crystal	space group	system	functional	remark	transition level below conduction band (+1/0) [eV]
La2O5Ti	Pnma	S substitutional on O (SO)	ML-HSE06 hybrid DFT	further charges may be stable	3.62
KRbS	Pnma	Y substitutional on K (YK)	ML-r2SCAN+rVV10 with HSE06 band edges	further charges may be stable	0.23
O7PoRb2Si2	P-1	Cu substitutional on Po (CuPo)	ML-HSE06 hybrid DFT	further charges may be stable	4.26
AsBaLi	P-6m2	Se substitutional on As (SeAs)	ML-r2SCAN+rVV10 with HSE06 band edges	further charges may be stable	0.01